ML estimates for known or invented materials (not simulated directly).

ML-DFT-LDA run on Hf5Si3 (I4/mcm) finished: shear modulus = 83 GPa
ML-HSE06 hybrid DFT run on monoclinic Na2CoSiO4, (010)-oriented surface, from the bulk band edges finished: ionization energy = 5.31 eV
ML-r²SCAN+rVV10 run on Ra6In6As6Se21S2 (P-1), (01-1) surface finished: ionization energy = 4.98 eV
ML-r2SCAN meta-GGA run on Ti10Ga3B3 (Fmm2) finished: predicted band gap = 0.00 eV